Surrogate-model predictions

When Cu at an interstitial site complexed with substitutional Hf on the Al site (Cuᵢ–Hf_Al) in alpha-aluminum(III) oxide [R3̄c, rhombohedral] is calculated with ML-predicted HSE06 hybrid DFT, the binding energy Eb for Fermi energy at the valence band edge (positive = bound) is -1.12 eV.
We ran estimated HSE06 hybrid DFT on an O-site vacancy complexed with substitutional W on the Hf site (VO–WHf) in ferroelectric orthorhombic hafnium(IV) oxide and found that its binding energy Eb for neutral pair from neutral constituents (positive = bound) is 0.81 eV.
We ran estimated HSE06 hybrid DFT on substitutional In on the C site complexed with substitutional Cu on the Si site (InC–CuSi) in 4H-carborundum (remark: shallow levels aren't counted) and found that its (2-/3-) level relative to the valence band maximum is 2.89 eV.
When substitutional Si on the Zr site complexed with substitutional Ba on the Zr site (SiZr–BaZr) in monoclinic zirconium(IV) oxide [P2₁/c, monoclinic] is calculated with ML-estimated HSE06 hybrid DFT (remark: shallow levels aren't counted), the (+/0) level's depth below the conduction band minimum is 4.61 eV.
We ran ML-predicted HSE06 hybrid DFT on Li at an interstitial site complexed with substitutional Sc on the Zr site (Liᵢ–Sc_Zr) in ordered Hf₀.₅Zr₀.₅O₂ [Pc, monoclinic] (an ordered alloy) (remark: shallow levels aren't counted) and found that its (0/2-) level relative to the valence band maximum is 5.43 eV.
When substitutional Li on the Si site complexed with substitutional C on the O site (LiSi–CO) in alpha-quartz silicon(IV) oxide [P3₂21, trigonal] is calculated with ML-predicted HSE06 hybrid DFT, the binding energy Eb for Fermi energy at the conduction band edge (positive = bound) is -4.06 eV.
When a native Si interstitial complexed with Co at an interstitial site (Siᵢ–Coᵢ) in elemental silicon is calculated with surrogate HSE06 hybrid DFT, the binding energy Eb for (Coᵢ-Siᵢ)× formed from Coᵢ× + Siᵢ× (positive = bound) is 1.56 eV.
When Hf on Ga's site next to interstitial Ni in wurtzite GaN [P63mc] is calculated with ML-estimated HSE06 hybrid DFT, the binding energy Eb for neutral pair from neutral constituents (positive = bound) is 0.15 eV.
We ran estimated HSE06 hybrid DFT on F on N's site next to Ti on B's site in h-BN [P63/mmc] and found that its binding energy Eb for (F_N-Ti_B)••• formed from F_N•• + Ti_B• (positive = bound) is -0.74 eV.